Estimated by a model fitted to DFT

Task: estimate the surrogate r²SCAN+rVV10 result for Mo3Ga(110) on a trigonal SiO2(01-11) substrate (remark: this method failed a lab check: work of separation).
Answer: work per unit area to separate the interface into two free surfaces 2.4 J m⁻²

Q: What does surrogate r²SCAN+rVV10 give for Pnma Pt2Ge3(100) on Pm-3m Ti3InN(100)?
A: The work per unit area to separate the interface into two free surfaces is 3.4 J m⁻².

Q: What does surrogate r²SCAN+rVV10 give for WSi2(110) on a SrRuO3(010) substrate?
A: The work per unit area to separate the interface into two free surfaces is 2.9 J m⁻².

Q: What does surrogate r²SCAN+rVV10 give for Pt2Si(100) on a CrO2(100) substrate?
A: The work per unit area to separate the interface into two free surfaces is 1.4 J m⁻².

Task: estimate the surrogate r²SCAN+rVV10 result for Pnma Sr3SiO(100) on Fd-3m Gd2Sn2O7(110).
Answer: work per unit area to separate the interface into two free surfaces 1.4 J m⁻²

Q: What does surrogate r²SCAN+rVV10 give for rhombohedral InSe(0001) on a BAs(111)B substrate?
A: The work per unit area to separate the interface into two free surfaces is 0.3 J m⁻².

Q: What does surrogate r²SCAN+rVV10 give for Os(0001) on a MoB(001) substrate?
A: The work per unit area to separate the interface into two free surfaces is 5.4 J m⁻².

Q: What does surrogate r²SCAN+rVV10 give for La10Si8O3(10-10) on a PrPt2(111) substrate?
A: The work per unit area to separate the interface into two free surfaces is 2.6 J m⁻².

Task: estimate the surrogate r²SCAN+rVV10 result for K2Te(111) on a Ba3V2O8(0001) substrate.
Answer: work per unit area to separate the interface into two free surfaces 0.7 J m⁻²

Task: estimate the surrogate r²SCAN+rVV10 result for SnO2(100) on a MgSiN2(100) substrate.
Answer: work per unit area to separate the interface into two free surfaces 2.5 J m⁻²

Q: What does surrogate r²SCAN+rVV10 give for Pd5B2(201) on a ScAlO3(110) substrate (remark: this method failed a lab check: work of separation)?
A: The work per unit area to separate the interface into two free surfaces is 1.3 J m⁻².

Q: What does surrogate r²SCAN+rVV10 give for Pd4S(100) on a NbRu(111) substrate?
A: The work per unit area to separate the interface into two free surfaces is 4.5 J m⁻².